Estimated by a model fitted to DFT

Ca2Ta2O7(110) [Fd-3m] deposited on Sc2S3(001) [Fddd] / estimated r2SCAN+rVV10 / interface separation energy 0.8 J m⁻²
P42/mnm MgF2(110) on Fm-3m CeO2(110) / estimated r2SCAN+rVV10 / interface separation energy 0.78 J m⁻²